Surrogate-model predictions

the tetragonal TaO2(100)/cubic LuPd(110) interface was studied in estimated r2SCAN+rVV10, where its work of separation per unit area equals 1.75 J/m^2. Within estimated r2SCAN+rVV10, Fm-3m Ca(100) on P4/mmm MnPt(110) is found to have a work of separation per unit area of 2.53 J/m^2. Within estimated r2SCAN+rVV10, the B2 YbIn(111)/CsCl-type YbPd(110) interface is found to have a work of separation per unit area of 2.11 J/m^2. Within estimated r2SCAN+rVV10, the cubic C(100)/rhombohedral CaPdF6(11-20) interface is found to have a work of separation per unit area of 2.03 J/m^2. Within estimated r2SCAN+rVV10, Cu(001) on a KCl(110) (rock salt type) substrate (remark: this method failed a lab check: a work of adhesion's change between two substrates) is found to have an interface separation energy of 0.54 J/m^2. Within estimated r2SCAN+rVV10, the hexagonal TaB2(10-11)/monoclinic TiS3(001) interface (remark: this method failed a lab check: work of separation) is found to have a work of separation per unit area of 0.85 J/m^2. Within estimated r2SCAN+rVV10, the hexagonal Hf(10-10)/cubic Ar(111) interface (remark: this method failed a lab check: work of separation) is found to have a work of separation per unit area of 0.19 J/m^2. the tetragonal YSi2(001)/cubic CoSi(100) interface was studied in estimated r2SCAN+rVV10, where its work of separation per unit area equals 2.55 J/m^2.